Every entry in this file is a machine-learned estimate of what the listed functional would return, not a calculated or measured result. Some random noise has been added.

With ML-HSE06, the association energy (energy released on pairing, with all species neutral) for one Sb atom in place of a host Ge atom and a single Al atom replacing Si side by side in SiGe, ordered as zinc blende (the real alloy is random) is about 1.3 eV.
Estimated pair binding energy (energy of the isolated neutral defects minus that of the neutral pair) for SiGe with Na substituting for Ge sitting right next to an extra Ru atom between lattice sites (ML-HSE06): 2.7 eV.
Modelling a pair of adjacent defects in Ge (Fd-3m) comprising a substitutional Na atom and interstitial Ru with ML-HSE06, one finds that the pair stabilization energy (energy saved by combining two neutral defects into a neutral complex) is 2.0 eV.
Checked the ML-HSE06 binding energy (drop in energy from two distant neutral defects to one neutral pair) for Zr at a site normally held by Ge in the first coordination shell of an interstitial Cu atom in germanium and got 2.2 eV.
The pair binding energy (energy of the isolated neutral defects minus that of the neutral pair) that ML-HSE06 assigns to SiGe containing the Fe_Ge substitutional defect and the Re-on-Si substitution as nearest neighbours is 1.1 eV.
As for an interstitial Ag atom as a nearest neighbour of an extra Co atom between lattice sites in SiGe (remark: all defects neutral), the binding energy with ML-HSE06 comes out at 0.6 eV.
If ML-HSE06 is used for interstitial Nb held at the Te4V cluster in silicon (remark: all defects neutral), the resulting interstitial trapping energy is 0.5 eV.
For Ge containing an extra Mo atom between lattice sites attached to a vacancy with three Sb on neighbouring lattice sites, the attachment energy (one extra neutral interstitial joining a neutral cluster, positive if bound) expected from ML-HSE06 is 2.1 eV.
Within ML-HSE06, the interstitial trapping energy (energy before capture minus energy after, neutral charge states throughout) for the complex formed when a single Na interstitial joins a vacancy decorated with three Mg on adjacent substitutional sites in silicon comes to 1.68 eV.
In the case of the nearest-neighbour pair of Nb at an interstitial site and Fe at an interstitial site in SiGe, ordered as zinc blende (the real alloy is random), the neutral-pair binding energy (positive when the pair is more stable than its separate neutral parts) from ML-HSE06 is about 1.26 eV.
In ML-HSE06, the binding energy associated with the Al_Ge substitutional defect and substitutional Mo on the Ge site side by side in germanium (remark: all defects neutral) is -0.3 eV.
Evaluating the pair binding energy for Mn substituting for Ge next to the B interstitial in SiGe, ordered as zinc blende (the real alloy is random) (remark: all defects neutral) with ML-HSE06 gives 3.3 eV.
Here the pairwise binding energy for a single Zn interstitial with Se at a site normally held by Si as its nearest neighbour in Si (remark: all defects neutral) is given by ML-HSE06 as about 0.9 eV.
The trapping energy (energy released when the neutral cluster binds one more neutral interstitial) for interstitial B trapped by a cluster of three P substituted next to a vacancy in Ge, according to ML-HSE06, is 3.8 eV.
For O on the Ge sublattice and a single F atom replacing Ge on neighbouring sites in Ge, we find the ML-HSE06 binding energy (energy released when two neutral defects form a neutral pair) to be 1.72 eV.
Based on ML-HSE06, the neutral-interstitial binding energy for an interstitial Pt atom attached to the vacancy-centred Si2V cluster in germanium is estimated at 4.6 eV.
With the ML-HSE06 functional, the neutral-pair binding energy for a complex of La on the Ge sublattice and the Ni interstitial at nearest-neighbour separation in Ge works out to 1.62 eV.
Entry for a complex of Co at a site normally held by Ge and the Sb-on-Ge substitution at nearest-neighbour separation in Ge (Fd-3m): ML-HSE06 neutral-pair binding energy = 1.3 eV.
